Machine-learning estimates, not calculations

## bixbyite In2O3 in Ia-3, Fe on In's site next to Sn on In's site
surrogate HSE results
binding energy Eb ((Fe_In-Sn_In) (q = 0) formed from Fe_In (q = -1) + Sn_In (q = +1), isolated defects minus complex): 0.36 eV